Task: estimate the ML-r2SCAN result for LuCoSn in P-62m.
Answer: imaginary dielectric function ε_2 (interband only) at 1 eV 22

Task: estimate the ML-r2SCAN result for Pt8Fe2Si in C2/m.
Answer: imaginary dielectric function ε_2 (interband only) at 1 eV 50

Task: estimate the ML-r2SCAN result for monoclinic YbH2P2O7 in C2/c.
Answer: imaginary dielectric function ε_2 (interband only) at 1 eV 0.22

Task: estimate the ML-r2SCAN result for orthorhombic Ba2Ge in Pnma.
Answer: imaginary dielectric function ε_2 (interband only) at 1 eV 11

Task: estimate the ML-r2SCAN result for SrMoSi in P63/mmc.
Answer: imaginary dielectric function ε_2 (interband only) at 1 eV 18

Q: What does ML-r2SCAN give for Ba2SiNi5Sn2B3 in P-3m1?
A: The imaginary dielectric function ε_2 (interband only) at 1 eV is 25.

Task: estimate the ML-r2SCAN result for tetragonal Dy2Ni2Sn in P4/mbm.
Answer: imaginary dielectric function ε_2 (interband only) at 1 eV 35

Task: estimate the ML-r2SCAN result for rhombohedral Ta3TiC2P2 in R-3m.
Answer: imaginary dielectric function ε_2 (interband only) at 1 eV 32

Task: estimate the ML-r2SCAN result for orthorhombic Hf2IrTe2 in Ibam.
Answer: imaginary dielectric function ε_2 (interband only) at 1 eV 10

Q: What does ML-r²SCAN+rVV10 give for TiGe10Te7S in P2/m?
A: The imaginary dielectric function ε_2 (interband only) at 1 eV is 34.

Task: estimate the ML-r2SCAN result for Ca2ZnCu in Amm2.
Answer: imaginary dielectric function ε_2 (interband only) at 1 eV 26

Q: What does ML-r2SCAN give for orthorhombic YCeAsSe in Cmc2_1?
A: The imaginary dielectric function ε_2 (interband only) at 1 eV is 10.

Task: estimate the ML-r2SCAN result for tetragonal MgSrCa2Zr in P4/mmm.
Answer: imaginary dielectric function ε_2 (interband only) at 1 eV 31

Q: What does ML-r2SCAN give for Mg2Co5Rh in Pbam?
A: The imaginary dielectric function ε_2 (interband only) at 1 eV is 46.

Task: estimate the ML-r2SCAN result for orthorhombic SrSbGaAl2 in Imm2.
Answer: imaginary dielectric function ε_2 (interband only) at 1 eV 16

Q: What does ML-r2SCAN give for Hf2V4PtSn3 in P-4m2?
A: The imaginary dielectric function ε_2 (interband only) at 1 eV is 30.

Q: What does ML-r2SCAN give for rhombohedral Ho5NS4 in R-3m?
A: The imaginary dielectric function ε_2 (interband only) at 1 eV is 10.

Q: What does ML-r2SCAN give for orthorhombic Co6Ni5Ir in Cmmm?
A: The imaginary dielectric function ε_2 (interband only) at 1 eV is 44.

Task: estimate the ML-r²SCAN+rVV10 result for orthorhombic InSb2As6Au3 in Cmme.
Answer: imaginary dielectric function ε_2 (interband only) at 1 eV 30

Q: What does ML-r2SCAN give for orthorhombic MnPd5Cu6 in Immm?
A: The imaginary dielectric function ε_2 (interband only) at 1 eV is 31.

Q: What does ML-r2SCAN give for Ta6IrAu in Pm-3?
A: The imaginary dielectric function ε_2 (interband only) at 1 eV is 51.

Task: estimate the ML-r2SCAN result for tetragonal TaVRh in P4mm.
Answer: imaginary dielectric function ε_2 (interband only) at 1 eV 51

Task: estimate the ML-r²SCAN+rVV10 result for TiTaBi2 in P4/nmm.
Answer: imaginary dielectric function ε_2 (interband only) at 1 eV 26

Q: What does ML-r2SCAN give for HfSc2NbN4 in P2/m?
A: The imaginary dielectric function ε_2 (interband only) at 1 eV is 21.

Task: estimate the ML-r2SCAN result for hexagonal Ni2TiGa in P6_3/mmc.
Answer: imaginary dielectric function ε_2 (interband only) at 1 eV 20

Q: What does ML-r2SCAN give for orthorhombic Hf6WZn5 in Cmmm?
A: The imaginary dielectric function ε_2 (interband only) at 1 eV is 23.

Q: What does ML-r2SCAN give for SrRh3B in Pm-3m?
A: The imaginary dielectric function ε_2 (interband only) at 1 eV is 19.

Task: estimate the ML-r2SCAN result for orthorhombic EuAu5P2 in Pmmn.
Answer: imaginary dielectric function ε_2 (interband only) at 1 eV 22

Q: What does ML-r2SCAN give for tetragonal Zr8CuNi3Pd4 in P4/mmm?
A: The imaginary dielectric function ε_2 (interband only) at 1 eV is 38.

Q: What does ML-r2SCAN give for cubic MoTa4Ir in F-43m?
A: The imaginary dielectric function ε_2 (interband only) at 1 eV is 44.

Q: What does ML-r2SCAN give for cubic Hf6Mg7Al16 in Fm-3m?
A: The imaginary dielectric function ε_2 (interband only) at 1 eV is 53.

Q: What does ML-r2SCAN give for orthorhombic In3Co2Ru4 in Amm2?
A: The imaginary dielectric function ε_2 (interband only) at 1 eV is 45.